Estimates for ideal, clean interfaces

estimated r²SCAN+rVV10 run on Ti2InN(0001) grown on Nb(100) finished: work of separation W_sep = 4 J/m²
estimated r²SCAN+rVV10 run on FePt(001) grown on CaTiO3(010) (remark: this method failed a lab check: work of separation) finished: work of separation W_sep = 2.91 J/m²
estimated r²SCAN+rVV10 run on ε-GaSe(0001) grown on cubic C(111) finished: work of separation W_sep = 0.96 J/m²
estimated r²SCAN+rVV10 run on TiSe(10-10) grown on CuSe2(010) finished: work of separation W_sep = 1.04 J/m²
estimated r²SCAN+rVV10 run on V(110)–PbWO4(001) (scheelite type) interface (remark: this method failed a lab check: a work of adhesion's change between two substrates) finished: work of separation W_sep = 2.58 J/m²
estimated r²SCAN+rVV10 run on Fm-3m Pd(110) on Fm-3m Rh2P(100) finished: work of separation W_sep = 3.68 J/m²
estimated r²SCAN+rVV10 run on Ti3B4(001) grown on AgAuF4(110) (remark: this method failed a lab check: work of separation) finished: work of separation W_sep = 5.33 J/m²
estimated r²SCAN+rVV10 run on Ca(001)–TaN(001) (rock salt structure) interface (remark: this method has passed no lab check, and failed one on pairs that react) finished: work of separation W_sep = 1.46 J/m²